Estimated by a model fitted to DFT

- monoclinic HfO2, Nb at a Hf site paired with Zr on the Hf site: estimated HSE06 (remark: shallow levels aren't counted) transition level above valence band (+1/0) 3.75 eV
- zircon, ZrSiO4, Li_Si-V_Zr pair: ML-HSE06 binding energy of the neutral pair 2.38 eV
- wurtzite GaN, Li on the Ga site paired with a N atom at an interstitial site: ML-predicted HSE06 (remark: shallow levels aren't counted) transition level below conduction band (0/-1) 1.62 eV
- SiC (P63mc), Ni migration by the interstitial mechanism, 4H, charge +1: ML-estimated r2SCAN rate-limiting migration barrier 1.69 eV
- α-Al2O3, tin substituting for aluminum beside calcium on the aluminum site: ML-estimated HSE06 (remark: shallow levels aren't counted) transition level above valence band (0/-2) 6.21 eV
- rutile GeO2, nearest-neighbor pair of Lu replacing a Ge atom and Ba in place of one Ge atom: ML-predicted HSE06 binding energy (Fermi level at the conduction band's bottom) -0.4 eV
- α-quartz SiO2 (P3221), Nb at a site normally held by Si directly beside a single F interstitial: ML-predicted HSE06 energy released by the reaction Nb_Si(0) + F_i(-1) → Nb_Si–F_i(-1) 0.81 eV
- InGaZnO4 (P2/m), B atom occupying a Zn site next to a vacant In site, an ordered alloy: estimated HSE06 charge-conserving binding energy for B_Zn(+1) + v_In(-2) → B_Zn–v_In(-1) 1.1 eV
- Si, interstitially diffusing As in the 0 charge state, diamond-cubic: ML-estimated r2SCAN migration barrier 0.26 eV
- monoclinic Ga2O3, B replacing a Ga atom next to Ba replacing a Ga atom: estimated HSE06 (remark: shallow levels aren't counted) ε(0/-1) referenced to the valence band edge 1.6 eV
- HfZrO4 (Pc), Ta replacing a Hf atom next to Te on the O site, an ordered alloy: estimated HSE06 association energy for Ta_Hf(+1) + Te_O(+4) → Ta_Hf–Te_O(+5) -0.15 eV
- monoclinic ZrO2, vacancy left by a missing Zr atom next to the V_Zr defect: ML-HSE06 binding energy with the Fermi level at mid-gap -1.11 eV
- zinc-blende GaAs, Si_Ga-F_i pair: surrogate HSE06 fixed-charge binding energy (q = 0) 0.49 eV
- BAs, Mn atom at an interstitial site in the +2 charge state, zinc-blende: surrogate HSE06 rate-limiting migration barrier 1.93 eV
- rutile SnO2, I atom occupying an O site beside F replacing an O atom: ML-HSE06 binding energy (positive if they attract) (F_O(+1) + I_O(+1) → F_O–I_O(+2)) -0.07 eV
- SiGe, ordered as zinc blende (the real alloy is random), nearest-neighbour configuration of one N atom in an interstitial position and a single I atom replacing Si: surrogate HSE06 reaction energy gain for I_Si(+1) + N_i(+1) → I_Si–N_i(+2) 1.22 eV
- hafnon (HfSiO4), Lu on Hf's site next to a vacancy of Si: surrogate HSE06 (remark: shallow levels aren't counted) transition level above valence band (-2/-5) 3.43 eV
- ZnSe, S in interstitial configuration in charge state +2, zinc-blende: ML-predicted HSE06 migration enthalpy 0.92 eV
- zincite (ZnO), Co_i interstitial next to an extra, interstitial Cu atom: ML-HSE06 neutral-state association energy -0.26 eV
- hexagonal La2O3, complex of S at an O site and a Te_O substitution: ML-HSE06 pair binding energy for a Fermi level at the conduction band's bottom 0.72 eV
- In0.5Ga0.5As, with In and Ga in alternate (001) planes (the real alloy is mostly random), Al_In-Hf_Ga complex: ML-estimated HSE06 binding energy of the neutral pair -0.01 eV
- tetragonal SrTiO3, I_O-Si_O pair: estimated HSE06 (remark: shallow levels aren't counted) (+1/0) level measured from the valence band maximum 2.78 eV
- Ge (Fd-3m), P_Ge + V_Ge complex, q = -1, diamond-cubic: ML-r2SCAN migration energy 1.56 eV
- 2H-AlN, complex of substitutional Ba on the Al sublattice and Y replacing an Al atom: ML-estimated HSE06 (remark: shallow levels aren't counted) ε(0/-1) above the valence band maximum 1.62 eV
- bulk hexagonal BN, B-on-N substitution in the first coordination shell of the Sn-on-B substitution: surrogate HSE06 binding energy associated with B_N(0) + Sn_B(+1) → B_N–Sn_B(+1) 1.73 eV
- bixbyite In2O3, zinc on the indium site beside a P_O substitution: ML-HSE06 pair binding energy at total charge +4 3.33 eV
- cubic InP (F-43m), W on In's site next to a vacancy of In: ML-estimated HSE06 energy released by the reaction W_In(+1) + v_In(-2) → W_In–v_In(-1) 1.55 eV
- zinc-blende CdTe (F-43m), substitutional Y on the Cd sublattice next to interstitial Li: ML-predicted HSE06 binding energy (positive if they attract) (Y_Cd(+1) + Li_i(+1) → Y_Cd–Li_i(+2)) -0.29 eV